Estimates from a network trained on simulations for materials that may not exist (not calculations).

We ran ML-r2SCAN+D3 on amorphous Ge31Se56Si13 (remark: a learned potential made the glass) and found that its predicted E_gap (excl. tail states) is 1.76 eV. When YHfAu₄(110) surface [P4/mmm] is calculated with ML-r2SCAN, the vacuum work function is 4.15 eV. When non-crystalline Si₀.₄₈B₀.₃₅Al₀.₁₇O₁.₇₄ is calculated with ML-r2SCAN with HSE06's shift (remark: a learned potential made the glass; this method failed a lab check), the predicted optical gap E_opt from Tauc extrapolation is 7.45 eV. We ran ML-r2SCAN+rVV10 on C₁₈H₁₀Cl₈CdF₄N₂S₂ [P-1] and found that its hole effective mass m_h* is 10.2 m_0. When Ag(001)/Sr-terminated SrSnO₃(010) is calculated with ML-r2SCAN+rVV10 (remark: this method failed a lab check), the work of separation is 0.70 J/m^2. When non-crystalline Mg₀.₅₈Zr₀.₂₅Al₀.₁₇O₁.₃₃₅ is calculated with ML-r2SCAN (remark: a learned potential made the glass), the total dielectric constant (electronic + ionic) is 13.7. We ran ML-r2SCAN+rVV10 with HSE06 band edges on P4/mmm FePd(001) on P21/c SrBiO3(010) (remark: this method failed a lab check) and found that its E_c − E_F at the interface is 0.01 eV. When Mn₂FeSe₄ [C2/m] is calculated with ML-PBEsol+SOC, the ρ(300 K) is 96 uOhm cm.